Estimated by a model fitted to DFT

Within surrogate r2SCAN+rVV10, Fm-3m PbSe(110) on P63/mmc BN(0001) is found to have an ideal work of separation of 0.33 J m-2.

Within surrogate r2SCAN+rVV10, Ag(001) in contact with ZnTiO3(10−14) (remark: this method failed a lab check: a work of adhesion's change between two substrates) is found to have an ideal work of separation of 0.82 J m-2.

Fd-3m YNi2(100) on R32 Ni3S2(10-11) was studied in surrogate r2SCAN+rVV10, where its ideal work of separation equals 2.53 J m-2.

Within surrogate r2SCAN+rVV10, LaRh(001) deposited on c-BN(110) (remark: this method failed a lab check: work of separation) is found to have an ideal work of separation of 1.56 J m-2.

ZnGa2O4(100) deposited on BaHCl(001) was studied in surrogate r2SCAN+rVV10, where its ideal work of separation equals 1.01 J m-2.

Pt2Si(112) deposited on ThO2(111) was studied in surrogate r2SCAN+rVV10 (remark: this method failed a lab check: work of separation), where its ideal work of separation equals 1.01 J m-2.

AlTi4N3(0001) deposited on hexagonal MoTe2(0001) was studied in surrogate r2SCAN+rVV10 (remark: this method failed a lab check: work of separation), where its ideal work of separation equals 1.92 J m-2.

WC(10-11) deposited on BaSnO3(100) was studied in surrogate r2SCAN+rVV10 (remark: this method failed a lab check: work of separation), where its ideal work of separation equals 2.9 J m-2.

Within surrogate r2SCAN+rVV10, InTe(111) deposited on MoP2(111) is found to have an ideal work of separation of 1.23 J m-2.

Within surrogate r2SCAN+rVV10, Gd2BiO2(101) deposited on LaZn(110) is found to have an ideal work of separation of 1.76 J m-2.

R-3m Y2C(10-14) on I4/mmm Ca2ZnN2(001) was studied in surrogate r2SCAN+rVV10 (remark: this method failed a lab check: work of separation), where its ideal work of separation equals 2.32 J m-2.

TiGe2(111) deposited on La2O2S(01-11) was studied in surrogate r2SCAN+rVV10 (remark: this method failed a lab check: work of separation), where its ideal work of separation equals 0.61 J m-2.

Within surrogate r2SCAN+rVV10, RhF3(0001) deposited on SiC2N4(111) is found to have an ideal work of separation of 1.48 J m-2.

Ce(001) in contact with SrF2(111) was studied in surrogate r2SCAN+rVV10 (remark: this method failed a lab check: a work of adhesion's change between two substrates), where its ideal work of separation equals 0.71 J m-2.

P63/mmc BN(0001) on Pnnm RuSb2(010) was studied in surrogate r2SCAN+rVV10, where its ideal work of separation equals 0.35 J m-2.

Within surrogate r2SCAN+rVV10, Mo3B2(110) deposited on HfW2(110) is found to have an ideal work of separation of 6.18 J m-2.

Within surrogate r2SCAN+rVV10, Ir(111) in contact with rutile-structured TiO2(100) (remark: this method failed a lab check: a work of adhesion's change between two substrates) is found to have an ideal work of separation of 0.98 J m-2.

Ge3N4(10-10) deposited on Rb2Se(110) was studied in surrogate r2SCAN+rVV10, where its ideal work of separation equals 1.77 J m-2.

YPtSb(100) deposited on MgSb2O6(001) was studied in surrogate r2SCAN+rVV10, where its ideal work of separation equals 2.89 J m-2.

Bi(01-15) deposited on CaCd2As2(0001) was studied in surrogate r2SCAN+rVV10 (remark: this method failed a lab check: work of separation), where its ideal work of separation equals 0.53 J m-2.

Within surrogate r2SCAN+rVV10, InP(110) deposited on SnS(100) is found to have an ideal work of separation of 0.31 J m-2.

Within surrogate r2SCAN+rVV10, Immm LiC(011) on C2/m In2Ge2O7(010) is found to have an ideal work of separation of 1.45 J m-2.

VTc(110) deposited on Ba2Bi2O5(011) was studied in surrogate r2SCAN+rVV10 (remark: this method failed a lab check: work of separation), where its ideal work of separation equals 1.83 J m-2.

I4/mmm In(110) on F-43m TiPtGe(100) was studied in surrogate r2SCAN+rVV10 (remark: this method failed a lab check: work of separation), where its ideal work of separation equals 1.97 J m-2.